Predictions of a model fitted to DFT for known or invented materials (not first-principles results).

Formula; Space group; Case; Theory; Remark; Result
MgV₂O₂(PO₄)₂; P1, No. 1; (1-10) facet; ML-r2SCAN+U+rVV10; -; ionisation energy 6.65 eV
W; Im-3m; dilute Y solute; ML-DFT-r2SCAN; -; solution enthalpy referenced to the pure solute element 2.49 eV
Ca₁₀P₂H₃₀C₁₀N₄O₁₃; Pna2₁, No. 33; -; ML-r2SCAN+rVV10; -; effective mass of holes 9.7 m_0
Te₂S; C2, No. 5; -; ML-DFT-r2SCAN; -; static k value 30.7
Ba₃CaNi; F222, No. 22; -; ML-DFT-PBEsol; -; K_0 12.9 GPa
hexagonal CdS (11-20)/zircon-type ZrSiO₄ (100) junction; -; -; ML-r2SCAN+rVV10; this method failed a lab check; work of separation (WoS) 0.61 J/m^2
ScPt₃/ZnTe (110) contact; -; -; ML-r2SCAN with HSE06 band edges; this method failed a lab check; barrier height Φ_Bn 1.09 eV
Ba2ZnWO6; Fm-3m; Zn vacancy, in the growth that favours it most; ML-r2SCAN with HSE06 band edges; further charges may be stable; defect formation energy at mid-gap 0.93 eV
CaZnSi3O8; P-1; -; ML-DFT-r2SCAN; -; r2SCAN electronic dielectric constant 2.64
CsAuSe₂; R-3m, No. 166; (10-14) facet; ML-DFT-r2SCAN; -; ionisation energy 4.64 eV
ScCoIn₅; P4/mmm, No. 123; -; ML-DFT-r2SCAN; -; intrinsic resistivity at 300 K 15.5 μΩ-cm
Lu₂MgO₄; C2/m, No. 12; -; ML-DFT-r2SCAN; -; optical permittivity ε_opt 3.69